Ti₂Zn₄Ag₉Pt₃ (Imm2, orthorhombic) by ML-DFT-r2SCAN => direction-averaged coefficient of linear thermal expansion (CLTE) at 300 K 15.9 ×10⁻⁶ K⁻¹
CuZn(110)/ZrSe₂ monolayer contact by ML-r2SCAN+rVV10 with HSE06 band edges (remark: this method failed a lab check) => electron Schottky barrier 0.24 eV
Gd3ScIrRu3O14 (P-3m1) by ML-DFT-r2SCAN => B_0 203 GPa
MnTa3O6 (C2/m), (133) surface by ML-DFT-PBEsol => work function φ 3.83 eV
CrHf on amorphous HfO2 by ML-DFT-r2SCAN (remark: a learned potential made the glass) => unrelaxed work of adhesion 3.68 J m⁻²
SmErO₃ (Pnma, orthorhombic) by ML-PBE0 (remark: without LO-TO splitting) => highest-frequency Γ mode without LO–TO splitting 645 1/cm
AlAs₁₋ₓSbₓ (x = 0.5625)/In₀.₃₁₂₅Al₀.₆₈₇₅As₀.₅₆₂₅Sb₀.₄₃₇₅ interface on In₀.₆₂₅Al₀.₃₇₅As(001) by ML-HSE06 + SOC (remark: this method failed a lab check) => VBM of AlAs₀.₄₃₇₅Sb₀.₅₆₂₅ relative to In₀.₃₁₂₅Al₀.₆₈₇₅As₀.₅₆₂₅Sb₀.₄₃₇₅ -0.13 eV
AuSn on InAlAs2(001) by ML-r2SCAN with HSE06 band edges (remark: this method failed a lab check) => electron Schottky barrier 0.64 eV
amorphous LaHfOx (La:Hf = 81:19) by ML-r2SCAN+rVV10 (remark: a learned potential made the glass) => mass density ρ_m 6.80 g cm⁻³
amorphous Ge–P–Te (43 at.% Ge, 6 at.% P and 51 at.% Te) by ML-r2SCAN+rVV10 (remark: a learned potential made the glass) => formation energy E_f 0.08 eV per atom
VW₃C₂ (1 0 1̄) (Pc, monoclinic) by ML-RPBE => RPBE adsorption energy of N -1.78 eV
MoIr on AlN(0001) by ML-DFT-r2SCAN => interface energy 2.68 J m⁻²
Pm3̄m Ni₃Ge(111) on top of P3₁21 GeO₂(101̄0) by ML-r2SCAN+rVV10 with HSE06 band edges (remark: this method failed a lab check) => electron Schottky barrier 1.94 eV
amorphous As40S6Se54 by ML-r2SCAN+D3 (remark: a learned potential made the glass) => estimated electronic band gap ignoring tail states 1.72 eV
BaMg5InPt2 (R3m) by ML-DFT-r2SCAN => modulus of elasticity in shear 22.3 GPa
BaAg2SiO4 (I222) by ML-DD-RSH-CAM with spin-orbit coupling => estimated energy gap 3.30 eV
Ag₂Al₂Te₃Se (C2, monoclinic) by ML-HSE06+D3 => ΔH_f -0.48 eV per atom
YLuO₃ (Pnma, orthorhombic), Y vacancy hopping, ion charge: 3, path: the easiest by ML-r2SCAN on a learned potential's paths => barrier height for migration 3.03 eV
Ga₂GeSe (1 1 2) (P4̄m2, tetragonal) by ML-r2SCAN+rVV10 => ionisation energy 5.05 eV
Ti in Ni at 600 K by ML-DFT-r2SCAN => GB segregation free energy -0.40 eV
Pm3̄m HoRh(100)/Pnnm NiSb₂(101) junction by ML-r2SCAN+rVV10 (remark: this method failed a lab check) => interfacial work of separation 3.02 J m⁻²
BL Nb₂S by ML-r2SCAN+rVV10 (remark: this method failed a lab check) => work of adhesion 0.554 J m⁻²
Ni(111) on SrO(110) (rock salt structure) by ML-r2SCAN+rVV10 with HSE06 band edges => electron Schottky barrier 1.85 eV
amorphous HfNaSiOx (Hf:Na:Si = 74:14:12) by ML-DFT-r2SCAN (remark: a learned potential made the glass) => ε_s 15.2
FrBr2 (Immm) by ML-DFT-HSE06 => estimated energy gap 2.85 eV
amorphous Zn41Sn40In19 oxide by ML-r2SCAN+rVV10 (remark: a learned potential made the glass) => formation energy E_f -1.70 eV per atom
K₄ZnGa₁₂P₁₀ (1 1 0) (I4̄3m, cubic) by ML-DFT-r2SCAN => surface energy 0.71 J m⁻²
NaCaInBr₆ (0001) (P3̄1c, trigonal), from the bulk band edges by ML-r2SCAN+rVV10 => ionisation energy 7.78 eV
GePO₃F (P2₁/c, monoclinic) by ML-DFT-r2SCAN => ε(0) 6.6
Ti₂TaC₂ (C2/m, monoclinic) by ML-DFT-r2SCAN => modulus of elasticity in shear 135 GPa
Rh(111)/ZrSe₂ monolayer contact by ML-r2SCAN+rVV10 with HSE06 band edges (remark: this method failed a lab check) => electron Schottky barrier 0.41 eV
Co₂AlB₂ (I4/mmm, tetragonal) by ML-DFT-r2SCAN => intrinsic resistivity at 300 K 12.6 μΩ cm